At the ML-r²SCAN level, Mg20Ir3Rh2Au10 (space group P-1) shows an interband imaginary permittivity ε″ at 1.25 eV of 33.6.
At the ML-r²SCAN level, Mg7Al14B2O31 (space group P21) shows a width of the largest phonon bandgap of 28 1/cm.
At the ML-r²SCAN level, Ni9ErAs2S12 (space group I-42m) shows a lattice vibrational free energy at 50 K of 42.7 meV per atom.
At the ML-r²SCAN level, PbGe2Te3 (space group Cmc21) shows an average volume per atom of 32.9 Å³ per atom.
According to ML-r2SCAN+rVV10, amorphous Ta91Mo9 oxide (remark: a learned potential made the glass) has a cation coordination number (mean) of 5.59.
According to ML-r2SCAN+rVV10, Ga4SnCS8 (space group R3m) has a density of states at the Fermi level with spin-orbit coupling of 0.139 per eV per atom.
At the ML-r²SCAN level, Zr6Ta4Si15Mo8W12C15 (space group Pmmn) shows a min. plasma freq. of 1.65 eV.
According to ML-r²SCAN, SrGe2O5 (space group Cmce) has an intensity of the strongest IR band of 810 km/mol.